Estimates, from a fitted model

For each compound: ML-estimated enthalpy of formation [eV/atom]; ML-estimated Young modulus [gigapascals]; ML-estimated melting point T_m [K]
CsCl2Br | -1.27, 11.3, 446
Rb5PtBr7 | -1.59, 17.8, 803
MgP2 | -0.53, 68, 1277
NaInO4 | -1.23, 85, 1068
Zn3SeO6 (R3) | -1.45, 93, 1260
BaSn1.93In1.07 | -0.50, 49.1, 919
Hg2STe | -0.18, 38.4, 969
Ca11Ti10O31 | -3.45, 256, 2233
rhombohedral SmS3 (R-3) | -1.57, 74, 1418
Nd2MnO4 | -3.25, 153, 2016
CsN2 | -0.20, 16.9, 688
tetragonal La5Rh3 (P4/ncc) | -0.64, 41.0, 1147
Li2ReCl6 | -1.38, 26.9, 690
Bi2Se1.6S1.4 | -0.31, 49.3, 999
Co12.2Ti0.8 | -0.07, 208, 1544
Co3Al | -0.25, 172, 1536
CoCl2O6 | -0.32, 34.4, 488
Na2O3 | -1.07, 49.4, 724
P2Te3 | 0.04, 43.6, 642
Ca3NiBr8 | -1.89, 25.5, 992
DyBe2H4Br11 | -1.13, 13.7, 451
orthorhombic Sc4P3S (Cmmm) | -1.85, 169, 2498
As5Mg3Sb3 | -0.28, 53, 893
TeRuSe4 | -0.29, 61, 991